Estimates for ideal, clean interfaces

Zr(0001) in contact with Li3PO4(010) by estimated r²SCAN+rVV10 (remark: this method failed a lab check: a work of adhesion's change between two substrates) -> interface separation energy 0.95 J/m2
I4/mmm Sr4P2O(001) grown on Fm-3m RbCl(100) by estimated r²SCAN+rVV10 -> work of separation per unit area 0.7 J/m2
P6_3/mmc ZrNi3(0001) grown on Fm-3m Ni(111) by estimated r²SCAN+rVV10 -> work of separation per unit area 4.29 J/m2
Pmn21 Cu3PSe4(010) on R-3m YOF(0001) by estimated r²SCAN+rVV10 -> work of separation per unit area 0.34 J/m2
F-43m VFeSb(110) on Pnnm PtO2(100) by estimated r²SCAN+rVV10 -> work of separation per unit area 3.46 J/m2
P6_3/mcm Ti5Si3(10-11) grown on Fdd2 Ag2O3(110) by estimated r²SCAN+rVV10 (remark: this method failed a lab check: work of separation) -> work of separation per unit area 8.27 J/m2
P4/mbm Hf3Si2(110) grown on Fm-3m La(111) by estimated r²SCAN+rVV10 -> work of separation per unit area 3.18 J/m2
Fm-3m Ag(100) on F-43m CuCl(110) by estimated r²SCAN+rVV10 (remark: this method failed a lab check: work of separation) -> work of separation per unit area 0.87 J/m2
I4/mmm TiAl3(001) on I41/amd Sn(110) by estimated r²SCAN+rVV10 -> work of separation per unit area 2.16 J/m2
Fm-3m Ni(111) grown on Pnnm In4Se3(010) by estimated r²SCAN+rVV10 (remark: this method failed a lab check: work of separation) -> work of separation per unit area 1.02 J/m2
I4/mmm WSi2(001) grown on R-3m NaTlO2(10-14) by estimated r²SCAN+rVV10 (remark: this method failed a lab check: work of separation) -> work of separation per unit area 3.58 J/m2
C2/m TiO(20-1) grown on Ccce AuSn4(010) by estimated r²SCAN+rVV10 -> work of separation per unit area 1.61 J/m2